Estimates, from a fitted model

# ML-estimated enthalpy of formation from the elements [eV/atom]; ML-estimated Young's modulus [GPa]
Sr2CrO5 (C2/m) is -2.66 70
Tb₃Bi₈Br₃₃ is -1.10 18.9
Li₂Nd₄Si₄O₁₅ is -3.44 143
F₂IKN₂ is -1.06 16.6
DyNdBr₆ is -2.21 30.6
Cd₂N₆ (P2₁/c, No. 14) is 0.53 41.2
TeAsSe (P4/nmm, No. 129) is -0.06 36.1
Gd0.94Ho0.06CoO2.968 is -2.62 241